Predictions of a model fitted to DFT for real and hypothetical materials (not first-principles results).

AgMgAlCl6 (P212121)
functional: ML-r²SCAN
mean electron mass: 0.44 m_e

Cs2Cu2ReCl6 (C2/m)
functional: ML-r²SCAN+U+rVV10
mean electron mass: 5.3 m_e

monoclinic Cr12I12NaCl3N2 (C2/c, monoclinic)
functional: ML-r²SCAN+rVV10
mean electron mass: 5.2 m_e

triclinic C10H8BF2Pt2 (P-1, triclinic)
functional: ML-r²SCAN+rVV10
mean electron mass: 1.96 m_e

triclinic MoICl3 (P-1, triclinic)
functional: ML-r²SCAN+U+rVV10
mean electron mass: 4.5 m_e

orthorhombic Y6ZrTi2O15 (Pnma, orthorhombic)
functional: ML-r²SCAN, without spin-orbit coupling, over all directions
mean electron mass: 3.7 m_e

CsFeGaF6 (P-31c)
functional: ML-r²SCAN+U
mean electron mass: 0.57 m_e

Sc3TeCl7 (P3m1)
functional: ML-r²SCAN+rVV10
mean electron mass: 2.50 m_e

rhombohedral LaHI2 (R3m, rhombohedral)
functional: ML-r²SCAN
mean electron mass: 1.47 m_e

rhombohedral Cu3ScSe3 (R-3, rhombohedral)
functional: ML-r²SCAN
mean electron mass: 1.23 m_e

monoclinic K3Ba2NpS6 (C2/m, monoclinic)
functional: ML-r²SCAN+rVV10
mean electron mass: 6.9 m_e

monoclinic K3Y2CeS6 (C2/m, monoclinic)
functional: ML-r²SCAN+rVV10
mean electron mass: 0.88 m_e

Na3LuP2 (Ibam)
functional: ML-r²SCAN+rVV10
mean electron mass: 0.61 m_e

triclinic Ag2S2O5 (P1, triclinic)
functional: ML-r²SCAN
mean electron mass: 1.38 m_e

Ca4Ag2Cl7F3 (P-62m)
functional: ML-r²SCAN
mean electron mass: 0.54 m_e

orthorhombic RaBa(O2)2 (Pnma, orthorhombic)
functional: ML-r²SCAN+rVV10
mean electron mass: 0.82 m_e

orthorhombic CaMgTa2Au4O13 (Pnnm, orthorhombic)
functional: ML-r²SCAN
mean electron mass: 1.07 m_e

cubic CsMgVO4 (F-43m, cubic)
functional: ML-r²SCAN
mean electron mass: 3.8 m_e

cubic Ba3Sr3TiO8 (Fm-3m, cubic)
functional: ML-r²SCAN
mean electron mass: 0.99 m_e

orthorhombic Rb2MnSnTe4 (Fddd, orthorhombic)
functional: ML-r²SCAN+rVV10
mean electron mass: 0.74 m_e

cubic Cs3GaAg3As3 (Pa-3, cubic)
functional: ML-r²SCAN+rVV10
mean electron mass: 0.39 m_e

monoclinic Cs8RbTl3Br12 (C2, monoclinic)
functional: ML-r²SCAN+rVV10
mean electron mass: 1.09 m_e

rhombohedral FrSr2Ni2F9 (R3m, rhombohedral)
functional: ML-r²SCAN+U
mean electron mass: 10.5 m_e

monoclinic Cu2HfO4 (P2/c, monoclinic)
functional: ML-r²SCAN
mean electron mass: 4.5 m_e

monoclinic LiRhCl4 (C2/m, monoclinic)
functional: ML-r²SCAN+rVV10
mean electron mass: 1.54 m_e

tetragonal NaCuBeSnS4 (I-4, tetragonal)
functional: ML-r²SCAN
mean electron mass: 0.33 m_e

hexagonal Zn2TeF8 (P6_3/m, hexagonal)
functional: ML-r²SCAN
mean electron mass: 1.36 m_e

triclinic C12H8LiTeN4 (P-1, triclinic)
functional: ML-r²SCAN+rVV10
mean electron mass: 4.5 m_e

monoclinic Li10Ce5Ti2C2Cl25 (Pc, monoclinic)
functional: ML-r²SCAN+U+rVV10
mean electron mass: 42 m_e

triclinic Ba2Hf3UMn6CrO24 (P-1, triclinic)
functional: ML-r²SCAN+U+rVV10
mean electron mass: 6.8 m_e

Sr2HfSnO6 (Fm-3m)
functional: ML-r²SCAN
mean electron mass: 0.38 m_e

tetragonal K3PaS8 (I-42m, tetragonal)
functional: ML-r²SCAN+rVV10
mean electron mass: 13.1 m_e